Calculated results with some random noise added

Q: What does approximate DFT-HSE06 give for substitutional Sr on the Hf site adjacent to substitutional Ta on the Hf site in baddeleyite-type HfO2?
A: The association energy (Sr_Hf′ + Ta_Hf^{•} -> (Sr_Hf–Ta_Hf)^{×}, > 0 is attractive) is 0.06 eV.